Rough figures, taken from calculations and perturbed at random

HfO2 (space group Pca21), fluorine substituting for oxygen paired with an oxygen vacancy by approximate HSE06 → energy gain upon F_O(+1) + v_O(0) → F_O–v_O(+1) -0.17 eV
α-Al2O3 (space group R-3c), nearest-neighbor pair of an extra, interstitial O atom and a Cl atom occupying an O site by approximate HSE06 → neutral-state association energy 4.65 eV